- Fd-3m LiZn(110) on a R-3m NaLuS2(10-14) substrate: ML-r2SCAN+rVV10 (remark: this method failed a lab check) W_sep 0.68 J/m²
- Fm-3m Al(110) on a Fm-3m BaO(100) substrate: ML-r2SCAN+rVV10 (remark: this method failed a lab check) W_sep 1.18 J/m²
- Pm-3m PrCd(110) on P63/mmc CuAlO2(10-10): ML-r2SCAN+rVV10 (remark: this method failed a lab check) W_sep 1.34 J/m²
- 4H SiC(11-20) on a P-4m2 InGaSb2(100) [zincblende (110)] substrate: ML-r2SCAN+rVV10 (remark: this method failed a lab check) W_sep 1.33 J/m²
- Pmmn CuTe(001) on a Pnma BiCuS2(001) substrate: ML-r2SCAN+rVV10 (remark: this method failed a lab check) W_sep 0.30 J/m²
- Fm-3m LiCl(100) on a C2/m Ga2O3(100) substrate: ML-r2SCAN+rVV10 (remark: this method failed a lab check) W_sep 0.44 J/m²
- Pnma GeS(100) on Amm2 BaTiO3(100): ML-r2SCAN+rVV10 (remark: this method failed a lab check) W_sep 0.63 J/m²
- I4/mmm La2O2Te(103) on F-43m GaAs(110): ML-r2SCAN+rVV10 (remark: this method failed a lab check) W_sep 0.57 J/m²
- P63/mmc Mg(0001) on I4/mmm Rb2HgO2(001): ML-r2SCAN+rVV10 (remark: this method failed a lab check) W_sep 0.18 J/m²
- Fm-3m TiN(100) on an I4/mmm K2MgH4(001) substrate, lattice match 2: ML-r2SCAN+rVV10 (remark: this method failed a lab check) W_sep 0.34 J/m²
- P6/mmm YGa2(0001) on a Pnma Ca2SiO4(100) substrate: ML-r2SCAN+rVV10 (remark: this method failed a lab check) W_sep 1.23 J/m²
- Fm-3m Mg2Si(110) on I41/a SrMoO4(001), fit 2: ML-r2SCAN+rVV10 (remark: this method failed a lab check) W_sep 0.86 J/m²
- P21/c La2SiO5(10-1) on a R-3m RbLaO2(10-14) substrate: ML-r2SCAN+rVV10 (remark: this method failed a lab check) W_sep 0.87 J/m²
- Im-3m Mo(111) on I-42d CuAlS2(101): ML-r2SCAN+rVV10 (remark: this method failed a lab check) W_sep 2.15 J/m²
- P-3m1 NiTe2(0001) on a P41212 SiO2(100) substrate: ML-r2SCAN+rVV10 (remark: this method failed a lab check) W_sep 0.98 J/m²
- I4/mmm In(001) on I-42m Ag2ZnSnS4(001): ML-r2SCAN+rVV10 (remark: this method failed a lab check) W_sep 0.75 J/m²